Machine-learning estimates for real and hypothetical materials (not calculations)

Within ML-r²SCAN, MgAg4Al2 in P2/m is found to have a resistivity × MFP along the best axis of 12 ×10⁻¹⁶ Ω m².

Ni2AgFe2 in P4/mbm was studied in ML-r²SCAN, where its resistivity × MFP along the best axis equals 9 ×10⁻¹⁶ Ω m².